Surrogate-model predictions

Compound & Theory & Remark & Work of separation [J/m²] \\
\hline
Fm-3m TaC(100) on Pm-3m PbTiO3(100) & ML-r2SCAN+rVV10 & this method failed a lab check: work of separation & 1.51 \\
cubic ScRh$_3$(100)/cubic V$_3$Sn(100) interface & ML-r2SCAN+rVV10 & - & 5.26 \\
Pm-3m TmMg(100) on Fm-3m ZrB12(111) & ML-r2SCAN+rVV10 & - & 4.36 \\
Fm-3m K2O(111) on R-3m TlSbTe2(0001) & ML-r2SCAN+rVV10 & - & 0.49 \\
cubic Ir(111)/tetragonal AgAlSe$_2$(101) interface & ML-r2SCAN+rVV10 & this method failed a lab check: work of separation & 1.88 \\
P63/mmc Ru(0001) on P42/mnm IrO2(101) & ML-r2SCAN+rVV10 & - & 3.52 \\
orthorhombic CaPtO$_3$(001)/cubic SnTe(100) interface & ML-r2SCAN+rVV10 & - & 1.35 \\
Cu(111) on Ti5Si3(10−10) (Mn5Si3 structure) & ML-r2SCAN+rVV10 & this method has passed no lab check, and failed one on pairs that react & 3.39 \\
Pm-3m TiRe(110) on Im-3m Li(100) & ML-r2SCAN+rVV10 & - & 2.25 \\
cubic Nb$_3$Sn(110)/tetragonal MgH$_2$(100) interface & ML-r2SCAN+rVV10 & this method failed a lab check: work of separation & 2.59 \\
Pbcn V2C(111) on P-3m1 HfS2(0001) & ML-r2SCAN+rVV10 & this method failed a lab check: work of separation & 1.97 \\
tetragonal SnO$_2$(100)/orthorhombic AlInN$_2$(100) [wurtzite (11-20)] interface & ML-r2SCAN+rVV10 & - & 2.49 \\
Fm-3m Cs2PtCl6(110) on Fm-3m ZrO2(110) & ML-r2SCAN+rVV10 & - & 0.43 \\
Pnma ZrPtGe(001) on P6/mmm NbAu2(11-20) & ML-r2SCAN+rVV10 & - & 3.35 \\
I4/mmm In(001) on Pm-3n Nb3Sn(100) & ML-r2SCAN+rVV10 & - & 2.57 \\
tetragonal In(101)/tetragonal CrO$_2$(100) interface & ML-r2SCAN+rVV10 & - & 1.22 \\
cubic Li(111)/rhombohedral BaTiF$_6$(11$\bar{2}$0) interface & ML-r2SCAN+rVV10 & this method failed a lab check: work of separation & 1.45 \\
orthorhombic TaIrTe$_4$(001)/orthorhombic Pt$_3$Ge$_2$(001) interface & ML-r2SCAN+rVV10 & - & 0.62 \\
cubic TiIr$_3$(111)/monoclinic Lu$_2$Si$_2$O$_7$(110) interface & ML-r2SCAN+rVV10 & this method failed a lab check: work of separation & 1.38 \\
Pm-3m LuMg(111) on P63/mmc SrAgP(10-10) & ML-r2SCAN+rVV10 & this method failed a lab check: work of separation & 1.87 \\
P63/mmc Ta3AlC2(0001) on Fm-3m MgS(100) & ML-r2SCAN+rVV10 & this method failed a lab check: work of separation & 1.62 \\
cubic ScPt(111)/cubic SnTe(111) interface & ML-r2SCAN+rVV10 & this method failed a lab check: work of separation & 1.71 \\
hexagonal Ti(10$\bar{1}$0)/cubic Co$_2$MnSi(110) interface & ML-r2SCAN+rVV10 & - & 4.55 \\
Pbcn V2C(010) on P-3c1 Mg4Nb2O9(0001) & ML-r2SCAN+rVV10 & this method failed a lab check: work of separation & 1.9 \\